Within ML-r2SCAN+rVV10, the Os (101̄0)/1L-SnO contact is found to have an unrelaxed work of adhesion of 2.4 J m-2.